Crystal	Method	Remark	Static k value
amorphous Al-B-O (cation ratio Al:B = 81:19)	ML-r2SCAN	a learned potential made the glass	7.6
amorphous Zr–As–Se–S (12 at.% Zr, 42 at.% As, 26 at.% Se and 20 at.% S)	ML-r2SCAN	a learned potential made the glass	13.5